{"formula": "K2Rb2Ba2Ag3As3", "sg": "P2_1", "xc": "ML-r²SCAN + spin-orbit coupling", "conduction-band spin-splitting coefficient α [eV Å]": 0.1166}
{"formula": "LiP3Se5", "sg": "C2/m", "xc": "ML-r²SCAN + spin-orbit coupling", "conduction-band spin-splitting coefficient α [eV Å]": 0.0000}
{"formula": "La6Mn3TeO17", "sg": "P2_1/c", "xc": "ML-r²SCAN + spin-orbit coupling", "conduction-band spin-splitting coefficient α [eV Å]": 0.0000}
{"formula": "Cs2RbSb3S6", "sg": "P21", "xc": "ML-r²SCAN + spin-orbit coupling", "conduction-band spin-splitting coefficient α [eV Å]": 0.1670}
{"formula": "AcAsO4", "sg": "I4_1/amd", "xc": "ML-r²SCAN + spin-orbit coupling", "conduction-band spin-splitting coefficient α [eV Å]": 0.0000}
{"formula": "KGaO2", "sg": "R-3m", "xc": "ML-r²SCAN + spin-orbit coupling", "conduction-band spin-splitting coefficient α [eV Å]": 0.0000}
{"formula": "KCu2TaS4", "sg": "Cmme", "xc": "ML-r²SCAN + spin-orbit coupling", "conduction-band spin-splitting coefficient α [eV Å]": 0.0014}
{"formula": "C5H5S9O6", "sg": "P-1", "xc": "ML-r²SCAN + spin-orbit coupling", "conduction-band spin-splitting coefficient α [eV Å]": 0.0000}
{"formula": "Fr2NiBr6", "sg": "Fm-3m", "xc": "ML-r²SCAN + spin-orbit coupling", "conduction-band spin-splitting coefficient α [eV Å]": 0.0000}
{"formula": "CsCu2F5", "sg": "P21/c", "xc": "ML-r²SCAN + spin-orbit coupling", "conduction-band spin-splitting coefficient α [eV Å]": 0.0000}
{"formula": "Li2H5NGe", "sg": "P2_1/c", "xc": "ML-r²SCAN + spin-orbit coupling", "conduction-band spin-splitting coefficient α [eV Å]": 0.0000}
{"formula": "Ca3NbAs3O", "sg": "Pnma", "xc": "ML-r²SCAN + spin-orbit coupling", "conduction-band spin-splitting coefficient α [eV Å]": 0.0000}
{"formula": "Fr2Rb3Mg5H20", "sg": "P3m1", "xc": "ML-r²SCAN + spin-orbit coupling", "conduction-band spin-splitting coefficient α [eV Å]": 0.0990}
{"formula": "Ag2CoLuO4", "sg": "C2/c", "xc": "ML-r²SCAN + spin-orbit coupling", "conduction-band spin-splitting coefficient α [eV Å]": 0.0000}
{"formula": "NbO2Br", "sg": "Pnma", "xc": "ML-r²SCAN + spin-orbit coupling", "conduction-band spin-splitting coefficient α [eV Å]": 0.0000}
{"formula": "Tl2SGe2Br4", "sg": "I4/m", "xc": "ML-r²SCAN + spin-orbit coupling", "conduction-band spin-splitting coefficient α [eV Å]": 0.0000}
{"formula": "Na7Al2Te5", "sg": "P21/m", "xc": "ML-r²SCAN + spin-orbit coupling", "conduction-band spin-splitting coefficient α [eV Å]": 0.0000}
{"formula": "CH8N4O4S", "sg": "P-1", "xc": "ML-r²SCAN + spin-orbit coupling", "conduction-band spin-splitting coefficient α [eV Å]": 0.0000}
{"formula": "Ta2OCl8", "sg": "C2", "xc": "ML-r²SCAN + spin-orbit coupling", "conduction-band spin-splitting coefficient α [eV Å]": 0.1081}
{"formula": "AgInHfS3", "sg": "Cmcm", "xc": "ML-r²SCAN + spin-orbit coupling", "conduction-band spin-splitting coefficient α [eV Å]": 0.0000}
{"formula": "Sr7Zr(AlO3)6", "sg": "R-3", "xc": "ML-r²SCAN + spin-orbit coupling", "conduction-band spin-splitting coefficient α [eV Å]": 0.0000}
{"formula": "TlLaOsO4", "sg": "I-4", "xc": "ML-r²SCAN + spin-orbit coupling", "conduction-band spin-splitting coefficient α [eV Å]": 0.3873}
{"formula": "CaYAgTeSe2", "sg": "Cmcm", "xc": "ML-r²SCAN + spin-orbit coupling", "conduction-band spin-splitting coefficient α [eV Å]": 0.0000}
{"formula": "La6Y4Ga20S45", "sg": "Pbam", "xc": "ML-r²SCAN + spin-orbit coupling", "conduction-band spin-splitting coefficient α [eV Å]": 0.0000}